The numbers that follow are not calculations or measurements: all are machine-learned estimates of what the specified method would give. Some random noise has been added.

The entry for the complex formed when the Zr_i defect joins a vacancy decorated with four In on adjacent substitutional sites in α-germanium records the ML-DFT-HSE06 interstitial trapping energy (energy before capture minus energy after, neutral charge states throughout) as 1.3 eV.
We consider the Be_Si–Se_Si center in Si, for which the ML-DFT-HSE06 binding energy Eb (neutral defects, positive means attraction) is 2.8 eV.
When Ge containing the W interstitial attached to a cluster of one P substituted next to a vacancy is treated with ML-DFT-HSE06, the interstitial detachment energy (cost of moving the added interstitial far from the cluster, all species neutral) is 3.7 eV.
The short answer is that the ML-DFT-HSE06 pairing energy (neutral defects, positive = bound) for a Hfᵢ-Fe(Si) pair in zinc-blende Si₀.₅Ge₀.₅ (an ordered alloy) is about 2.20 eV.
If you need the interstitial detachment energy (cost of moving the added interstitial far from the cluster, all species neutral) for the Na interstitial bound to the vacancy-centred AlV cluster in diamond cubic Si (Fd$\bar{3}$m, no. 227), ML-DFT-HSE06 gives about 1.77 eV.
Question: For a vacancy of Si next to Ru on Ge's site in zinc-blende SiGe (F-43m, an ordered alloy), what is the binding energy (positive if they attract) (between neutral defects) in ML-DFT-HSE06? Answer: 2.06 eV.
The binding energy (positive if they attract) (between neutral defects) obtained with ML-DFT-HSE06 for the (P$_{Ge}$ + Cr$_{Si}$) complex in zinc-blende Si$_{0.5}$Ge$_{0.5}$ (ordered alloy phase) is about 2.3 eV.
With exchange and correlation described by ML-DFT-HSE06, the total vacancy-dopant binding energy for a vacant site bordered by one Ga and one Be in substitutional positions in diamond cubic Si (Fd-3m) (remark: all defects neutral) is 2.8 eV.
The ML-DFT-HSE06 number for the complex binding energy (neutral pair from neutral constituents, isolated defects minus complex) of interstitial B next to interstitial Pd in diamond-cubic Ge (Fd-3m) is 1.45 eV.
Estimated E_b for neutral defects (positive = bound) for Si on Ge's site next to interstitial Fe in diamond-cubic Ge (Fd-3m) (ML-DFT-HSE06): 0.8 eV.
If you need the complex binding energy for neutral defects (> 0 is attractive) for a palladium–scandium defect pair (Pd_Si–Sc_Ge) in zinc-blende Si0.5Ge0.5 (alloy with ordered site occupancy), ML-DFT-HSE06 gives 2.0 eV.
Based on ML-DFT-HSE06, the sequential binding energy (energy with which the preformed neutral cluster holds one further neutral interstitial) for interstitial Nb bound to a dopant-vacancy complex of composition C4V in Ge is estimated at 5.49 eV.
Next is an interstitial nickel atom next to a tin substitutional on silicon in zinc-blende Si0.5Ge0.5 (chemically ordered alloy), where ML-DFT-HSE06 puts the E_bind (neutral defects, isolated defects minus complex) at 0.1 eV.
For Cr on Si's site next to O on Ge's site in zinc-blende SiGe (F-43m, an ordered alloy), the binding energy (neutral defects, energy cost of separating the pair) at the ML-DFT-HSE06 level of theory is 2.3 eV.
Based on ML-DFT-HSE06, the binding energy (neutral pair from neutral constituents, energy cost of separating the pair) for the Au_Si–O_Si pair in zinc blende SiGe (#216, ordered alloy phase) is estimated at 1.0 eV.
